Estimated by a model fitted to DFT

Task: estimate the ML-estimated r²SCAN+rVV10 result for P63/mmc Zn(0001) on Fm-3m SnTe(100) (remark: this method failed a lab check: work of separation).
Answer: work per unit area to separate the interface into two free surfaces 0.65 J m⁻²

Q: What does ML-estimated r²SCAN+rVV10 give for BaSiF6(11-20) grown on Sr2NI(0001)?
A: The work per unit area to separate the interface into two free surfaces is 0.2 J m⁻².

Q: What does ML-estimated r²SCAN+rVV10 give for RuGe(100) grown on GaP(100)?
A: The work per unit area to separate the interface into two free surfaces is 2.33 J m⁻².

Q: What does ML-estimated r²SCAN+rVV10 give for YGe(010) grown on BaSnO3(110) (remark: this method failed a lab check: work of separation)?
A: The work per unit area to separate the interface into two free surfaces is 2.3 J m⁻².

Q: What does ML-estimated r²SCAN+rVV10 give for YbHg(111) grown on LuMg(100)?
A: The work per unit area to separate the interface into two free surfaces is 2.31 J m⁻².

Q: What does ML-estimated r²SCAN+rVV10 give for LaCu2(10-11) grown on rhombohedral LaAlO3(01-12) (remark: this method failed a lab check: work of separation)?
A: The work per unit area to separate the interface into two free surfaces is 1.64 J m⁻².

Task: estimate the ML-estimated r²SCAN+rVV10 result for ScB2(11-20) grown on Ba3GeO(010) (remark: this method failed a lab check: work of separation).
Answer: work per unit area to separate the interface into two free surfaces 1.38 J m⁻²

Q: What does ML-estimated r²SCAN+rVV10 give for Pnma PtSi(100) on R-3m Ba3Nb2O8(0001) (remark: this method failed a lab check: work of separation)?
A: The work per unit area to separate the interface into two free surfaces is 1.2 J m⁻².

Task: estimate the ML-estimated r²SCAN+rVV10 result for Zr5Te4(110) grown on La2BiO2(101).
Answer: work per unit area to separate the interface into two free surfaces 1.01 J m⁻²

Q: What does ML-estimated r²SCAN+rVV10 give for Pm-3m ScPt(110) on P63/mmc TaS2(0001)?
A: The work per unit area to separate the interface into two free surfaces is 1.97 J m⁻².

Q: What does ML-estimated r²SCAN+rVV10 give for the interface between NiAl(110) and TiAl-terminated Ti3AlC(111) (remark: this method has passed no lab check, and failed one on pairs that react)?
A: The reversible work per unit area to separate the interface into two free surfaces is 3.65 J m⁻².

Q: What does ML-estimated r²SCAN+rVV10 give for Sn(100) grown on BaNiF6(11-20) (remark: this method failed a lab check: work of separation)?
A: The work per unit area to separate the interface into two free surfaces is 1.32 J m⁻².

Q: What does ML-estimated r²SCAN+rVV10 give for Fm-3m Ag(111) on P63/mmc Mg(10-10)?
A: The work per unit area to separate the interface into two free surfaces is 1.79 J m⁻².

Task: estimate the ML-estimated r²SCAN+rVV10 result for Pd(111) grown on TaO2(110).
Answer: work per unit area to separate the interface into two free surfaces 2.13 J m⁻²

Q: What does ML-estimated r²SCAN+rVV10 give for Al(111) grown on MgBe2N2(0001) (remark: this method failed a lab check: work of separation)?
A: The work per unit area to separate the interface into two free surfaces is 0.88 J m⁻².

Task: estimate the ML-estimated r²SCAN+rVV10 result for LaFeO3(100) grown on Sb2S3(100).
Answer: work per unit area to separate the interface into two free surfaces 0.54 J m⁻²